Estimates, from a fitted model

For each compound: ML-estimated band gap E_g [eV]; ML-estimated Debye temperature [K]; ML-estimated relative permittivity
tetragonal Li5TlS4 (P4_2/nmc, tetragonal), 2.43 285 11.5
Ga2SiSnSe6, 1.96 201 15.4
ZnC2N3H2Cl, 4.71 259 5.1
Ca17Sb4Al3Cl3O14, 2.73 391 12.7
CrH2HoO4, 3.26 516 13.3
K2VAgO0.2S3.8, 1.81 196 8.6
Dy3TiWBr3O8, 2.68 288 16.4
Al0.9In0.1Sb0.444As0.556, 1.59 317 11.8
Rb2SnI2OsCl6, 1.81 126 6.6
Ag2MoWSe5, 0.92 165 13.3
Ba3BrO10Ta3, 3.75 335 36.0
Na2Sr3C3O9F2, 6.33 398 9.5
Sn0.95Hf0.05O2, 3.99 546 13.1
Rb6Li5I5Br6, 5.61 142 6.7
Ca2Sc0.96Cr0.04NbO6, 3.37 583 32.9
Pr5As2S9Br3, 2.41 241 15.1